Machine-learning estimates, not calculations

* Pnma IrGe(011) on P63/mmc Nb2AlC(0001): estimated r²SCAN+rVV10 work of separation 4.39 J/m²
* MoP2 (111) (Cmc21) deposited on TlBr (110) (Pm-3m): estimated r²SCAN+rVV10 (remark: this method failed a lab check: work of separation) work of separation 0.6 J/m²
* ScSi (010) (Cmcm) deposited on TiTe2 (0001) (P-3m1): estimated r²SCAN+rVV10 work of separation 1.26 J/m²
* Zn (0001) (P63/mmc) deposited on Hf (10-10) (P63/mmc): estimated r²SCAN+rVV10 work of separation 2.87 J/m²
* W2C (111) (Pbcn) deposited on YB2 (10-11) (P6/mmm): estimated r²SCAN+rVV10 work of separation 3.68 J/m²
* Mo5Ge3 (101) (I4/mcm) deposited on MoSe2 (0001) (P63/mmc): estimated r²SCAN+rVV10 (remark: this method failed a lab check: work of separation) work of separation 0.93 J/m²
* Cmcm Hf3AlN(021) on P-3m1 SrMg2N2(0001): estimated r²SCAN+rVV10 (remark: this method failed a lab check: work of separation) work of separation 2.08 J/m²
* Be (0001) (P63/mmc) deposited on GaGeTe (0001) (R-3m): estimated r²SCAN+rVV10 (remark: this method failed a lab check: work of separation) work of separation 0.3 J/m²
* ZrW2 (110) (Fd-3m) deposited on LiI (110) (Fm-3m): estimated r²SCAN+rVV10 (remark: this method failed a lab check: work of separation) work of separation 1.03 J/m²
* Nb (110) on top of Ni2B (101) (CuAl2 type): estimated r²SCAN+rVV10 (remark: this method has passed no lab check, and failed one on pairs that react) work of separation 4.61 J/m²
* YB2 (11-20) (P6/mmm) deposited on Sr (0001) (P63/mmc): estimated r²SCAN+rVV10 work of separation 1.53 J/m²
* RuAl (110) on top of SrVO3 (110) (cubic perovskite type): estimated r²SCAN+rVV10 (remark: this method has passed no lab check, and failed one on pairs that react) work of separation 1.8 J/m²
* CuS2 (100) (Pa-3) deposited on AgAlS2 (101) (I-42d): estimated r²SCAN+rVV10 (remark: this method failed a lab check: work of separation) work of separation 0.42 J/m²
* Pm-3m Ba3SnO(100) on Pnma ZrGe(110): estimated r²SCAN+rVV10 work of separation 1.63 J/m²
* HoTl (111) (Pm-3m) deposited on W (111) (Im-3m): estimated r²SCAN+rVV10 work of separation 3.46 J/m²
* CaCd2As2 (0001) (P-3m1) deposited on AlP (111)A (F-43m): estimated r²SCAN+rVV10 work of separation 0.9 J/m²